Estimates, from a fitted model

# ML-estimated energy of formation [eV/atom]; ML-estimated bulk modulus [GPa]; ML-estimated melting point [K]
C2/c ZnSn(SiO$_{3}$)$_{2}$ = -2.5 78 1226
Ba$_{11}$Ge$_{3}$Te$_{3}$O$_{11}$ = -2.5 47 1587
P6/mmm GdAu$_{5}$ = -0.39 120 1466
Ho$_{4}$Sc$_{3}$Ti$_{4}$Cl$_{3}$O$_{17}$ = -3.5 110 1959
HoClS = -2.5 37 1531
Cu$_{3}$TeSe$_{2}$ = -0.16 46 939
Zn$_{2}$BrF$_{3}$ = -2.3 57 1008
C2/c EuTi$_{2}$ = 0.01 51 1304
Cu2SiO4 = -1.8 100 1477
Li(AlTe)$_{2}$ = -0.63 33 1197
Fe$_{3}$Co$_{4}$N$_{13}$ = 0.22 150 1150
Eu$_{2}$B$_{3}$ = -0.45 80 1896
Ag0.9P0.1 = 0.01 90 1076
KIBr$_{2}$ = -1.1 10 495
Na$_{2}$Mo$_{3}$O$_{10}$ = -2.0 42 958
R-3m Cs$_{0.24}$K$_{0.76}$ICl$_{2}$ = -1.3 10 521